To the reader: each result here is what a machine-learned model estimates the named functional would give, not a calculation or measurement. Some random noise has been added.

In this work, the binding energy E_b for neutral pair from neutral constituents (> 0 is attractive) for a Sb substitutional complexed with a Sb substitutional (SbSi–SbSi) in Si at the ML-predicted HSE06 hybrid DFT level is 0.4 eV.
Based on ML-predicted r2SCAN meta-GGA, the interface segregation energy (lowest-energy interface site minus semiconductor bulk site) for a single silver interstitial at the junction of Na (bcc) and Si(001) (remark: an idealized interface) is estimated at -2.58 eV.
Question: For Mo on Si's site next to Ta on Si's site in diamond cubic Si (Fd-3m), what is the complex binding energy (positive if bound) for neutral defects in ML-predicted HSE06 hybrid DFT? Answer: 3.0 eV.
For the binding energy (separated minus paired, all defects neutral) of the Mo vacancy in the first coordination shell of a single chromium adatom in 1L-MoTe2, ML-predicted HSE06 hybrid DFT yields 3.2 eV.
When magnesium substituting for Si located at the Si(111)/Zr2Cu boundary (remark: an idealized interface) is treated with ML-predicted r2SCAN meta-GGA, the segregation energy (final minus initial energy as the dopant leaves the semiconductor interior for the best interface site) is -3.5 eV.
Modelling Ta(110) in contact with Ti5Si3(10-10) across an interface containing 13.2 oxygen atoms per square nanometre (remark: this method has passed no lab check, and failed one on pairs that react) with ML-predicted r2SCAN+rVV10, one finds that the interfacial work of separation is about 2.08 J m⁻².
As for the gold–lithium complex (Au_i–Li_i) in 3C-SiC, the association energy for neutral pair from neutral constituents (> 0 is attractive) with ML-predicted HSE06 hybrid DFT comes out at about 2.1 eV.
At the ML-predicted HSE06 hybrid DFT level, the binding energy Eb (neutral pair from neutral constituents, energy released on pairing) for the Au–Nb complex (Au_In–Nb_Ga) in CuAu-I ordered As2GaIn (P-4m2, No. 115, modeled as an ordered alloy) is about 1.2 eV.
In the case of substitutional indium where a-Al0.6Nd0.4O1.5 meets Si(001) (remark: an idealized interface; a learned potential made the glass), the solute segregation energy (energy with the dopant at its preferred interface site less that with it in the semiconductor) from ML-predicted r2SCAN meta-GGA is about -0.3 eV.
Based on ML-predicted HSE06 hybrid DFT, the trapping energy (energy released when the neutral cluster binds one more neutral interstitial) for an interstitial manganese atom trapped by a vacancy decorated with four C on adjacent substitutional sites in elemental silicon is estimated at 1.6 eV.
For a system consisting of an extra titanium atom between lattice sites at the interface of Si(001) with an overlayer of a-Ho2Si2O7 (remark: an idealized interface; a learned potential made the glass), the ML-predicted r2SCAN meta-GGA dopant segregation energy (best interface site relative to the semiconductor interior, negative if the interface is preferred) is about -4.72 eV.
Using ML-predicted r2SCAN meta-GGA, we find that the impurity-modified work of separation for W(110) on α-cristobalite-type SiO2(111) with phosphorus at a dose of 5.7e14 cm^-2 trapped beneath the film (remark: not checked against measurements) is 0.35 J m⁻².
For an interface holding 5.2 atoms of nitrogen per square nanometre between Cu(001) and TiSi-ended Ti5Si3(0001) (remark: this method has passed no lab check, and failed one on pairs that react), the relaxed film-substrate work of separation at the ML-predicted r2SCAN+rVV10 level of theory is 2.37 J m⁻².
